Predictions of a model fitted to DFT

TaGeTeSe glass (atomic ratio Ta:Ge:Te:Se = 19:31:16:34) was studied in ML-r2SCAN meta-GGA (remark: a learned potential made the glass), where its DC dielectric constant equals 19.0.